# Output of a DFT surrogate

ML-HSE06 + SOC gives the junction between InAs and Al0.0625Ga0.9375As0.3125Sb0.6875, pseudomorphic on GaSb(110) (remark: this method failed a lab check) a hole barrier from the first layer into the second of -0.5 eV.
ML-HSE06 + SOC gives the junction between CdSe0.8125S0.1875 and MgTe0.25Se0.75, pseudomorphic on Cd0.5Mg0.5Se(110) (remark: this method failed a lab check) a hole barrier from the first layer into the second of 0.2 eV.
ML-HSE06 + SOC gives the junction between In0.25Al0.1875Ga0.5625As and GaP0.375As0.625, pseudomorphic on GaAs(001) (remark: this method failed a lab check) a hole barrier from the first layer into the second of 0.1 eV.
ML-HSE06 + SOC predicts that the junction between Ga0.5625In0.4375As and GaP, pseudomorphic on GaAs0.375P0.625(001) (remark: this method failed a lab check) has a hole barrier from the first layer into the second of 0.7 eV.
ML-HSE06 + SOC gives the junction between Ge0.9375Si0.0625 and Ge0.25Si0.75, pseudomorphic on GaAs(001) (remark: this method failed a lab check) a hole barrier from the first layer into the second of 0.4 eV.
ML-HSE06 + SOC predicts that the junction between Mg0.8125Hg0.1875Se and GaP, pseudomorphic on InP(001) (remark: this method failed a lab check) has a hole barrier from the first layer into the second of -1.1 eV.
ML-HSE06 + SOC predicts that In0.75Ga0.25As/InP0.625Sb0.375 on InAs(110) (remark: this method failed a lab check) has a hole barrier from the first layer into the second of -0.1 eV.
ML-HSE06 + SOC gives the junction between Al0.125Ga0.875P0.5Sb0.5 and Ge0.75Si0.25, pseudomorphic on Si(001) (remark: this method failed a lab check) a hole barrier from the first layer into the second of 0.0 eV.
ML-HSE06 + SOC gives the junction between In0.25Al0.125Ga0.625As and Ga0.0625Al0.9375As, pseudomorphic on GaAs(001) (remark: this method failed a lab check) a hole barrier from the first layer into the second of 0.6 eV.
ML-HSE06 + SOC predicts that the junction between Ga0.25In0.75P and GaP0.5As0.5, pseudomorphic on InP(001) (remark: this method failed a lab check) has a hole barrier from the first layer into the second of -0.4 eV.
ML-HSE06 + SOC gives the junction between Ga0.125In0.875As and Al0.9375In0.0625As, pseudomorphic on InAs(001) (remark: this method failed a lab check) a hole barrier from the first layer into the second of 0.2 eV.
ML-HSE06 + SOC gives In0.375Ga0.625P0.125Sb0.875/InAs0.9375Sb0.0625 on GaSb(001) (remark: this method failed a lab check) a hole barrier from the first layer into the second of 0.5 eV.
ML-HSE06 + SOC gives the junction between GaSb0.3125As0.6875 and AlAs, pseudomorphic on InP(001) (remark: this method failed a lab check) a hole barrier from the first layer into the second of 0.8 eV.
ML-HSE06 + SOC gives the junction between Mg0.125Cd0.125Zn0.75O and Ga0.5Al0.5N, pseudomorphic on ZnO(0001) (remark: this method failed a lab check) a hole barrier from the first layer into the second of 0.3 eV.
ML-HSE06 + SOC gives Zn0.0625Cd0.9375Se0.9375Te0.0625/In0.5Al0.5As0.6875Sb0.3125 on InP(001) (remark: this method failed a lab check) a hole barrier from the first layer into the second of -0.8 eV.
ML-HSE06 + SOC predicts that the junction between CdSe and Mg0.5Cd0.5Te, pseudomorphic on CdTe(001) (remark: this method failed a lab check) has a hole barrier from the first layer into the second of -0.1 eV.
ML-HSE06 + SOC predicts that Zn0.4375Cd0.5625Se/InP on GaAs(001) (remark: this method failed a lab check) has a hole barrier from the first layer into the second of -0.4 eV.
ML-HSE06 + SOC gives the junction between Ga0.125In0.875As and In0.5Ga0.5As0.125P0.875, pseudomorphic on GaP(001) (remark: this method failed a lab check) a hole barrier from the first layer into the second of 0.7 eV.
ML-HSE06 + SOC gives In0.8125Al0.1875As0.625Sb0.375/InAs0.5625P0.4375 on In0.4375Ga0.5625Sb(001) (remark: this method failed a lab check) a hole barrier from the first layer into the second of 0.2 eV.
ML-HSE06 + SOC gives In0.8125Ga0.1875As0.5625P0.4375/InP on GaSb(001) (remark: this method failed a lab check) a hole barrier from the first layer into the second of 0.2 eV.
ML-HSE06 + SOC gives the junction between MgS0.4375Se0.4375Te0.125 and GaAs0.625P0.0625Sb0.3125, pseudomorphic on InP(001) (remark: this method failed a lab check) a hole barrier from the first layer into the second of -1.8 eV.
ML-HSE06 + SOC gives the junction between InSb and Ga0.4375Al0.5625Sb, pseudomorphic on InAs(110) (remark: this method failed a lab check) a hole barrier from the first layer into the second of 0.6 eV.
ML-HSE06 + SOC gives the junction between AlSb0.25As0.75 and Cd0.8125Hg0.1875S, pseudomorphic on InP(001) (remark: this method failed a lab check) a hole barrier from the first layer into the second of 1.2 eV.
ML-HSE06 + SOC gives the junction between GaSb and InP0.6875As0.3125, pseudomorphic on GaAs(001) (remark: this method failed a lab check) a hole barrier from the first layer into the second of 1.2 eV.